Estimates for ideal, clean interfaces

Fm-3m Ag (110) grown on P-3m1 MgI$_{2}$ (01-11) / ML-estimated r2SCAN+rVV10 (remark: this method failed a lab check: work of separation) / ideal work of separation (W$_{sep}$) 0.5 J/m^2
Fm-3m Rh (100) grown on Pm-3m VRh$_{3}$ (110) / ML-estimated r2SCAN+rVV10 / ideal work of separation (W$_{sep}$) 5.6 J/m^2
Pnma Ru$_{4}$Si$_{3}$ (001) grown on Pm-3m YZn (100) / ML-estimated r2SCAN+rVV10 / ideal work of separation (W$_{sep}$) 3.4 J/m^2
Im-3m Cs (110) grown on P6$_{3}$/mmc GaS (0001) / ML-estimated r2SCAN+rVV10 (remark: this method failed a lab check: work of separation) / ideal work of separation (W$_{sep}$) 0.6 J/m^2
P63/mmc WS2(0001) on Pnma MgB4(001) / ML-estimated r2SCAN+rVV10 / ideal work of separation (W$_{sep}$) 0.6 J/m^2
P2$_{1}$/m NbSe$_{3}$ (10-1) grown on Fm-3m RbI (100) / ML-estimated r2SCAN+rVV10 (remark: this method failed a lab check: work of separation) / ideal work of separation (W$_{sep}$) 0.2 J/m^2
P63/mmc Co(0001) on Cmcm ScSi(111) / ML-estimated r2SCAN+rVV10 / ideal work of separation (W$_{sep}$) 3.3 J/m^2
P-6m2 MoP(0001) on P4/nmm AcOBr(001) / ML-estimated r2SCAN+rVV10 (remark: this method failed a lab check: work of separation) / ideal work of separation (W$_{sep}$) 0.8 J/m^2